# Predictions of a model fitted to DFT for real and hypothetical materials

Task: estimate the ML-DFT-r2SCAN result for tetragonal SrTaNbIr$_2$ (space group I$\bar{4}$m2).
Answer: mean imaginary part of the interband dielectric function from 800 to 2500 nm 26

Q: What does ML-DFT-r2SCAN give for monoclinic Lu$_5$SbTe$_5$ (space group C2/m)?
A: The mean imaginary part of the interband dielectric function from 800 to 2500 nm is 5.